formula	space group	theory	result
PbLa2O5	Pnma, No. 62	ML-r2SCANh	optical dielectric constant 4.44
BaCaTiO4	P21/c, No. 14	ML-HSE06, on the structure from r2SCAN+rVV10	ε∞ (HSE06) 3.39